Estimates for ideal, clean interfaces

Compound  Functional  Work of separation (WoS) [J m⁻²]
PdHg(110) [P4/mmm] covered by Nb<sub>3</sub>Sn(111) [Pm-3n]  ML-predicted r²SCAN+rVV10  2.8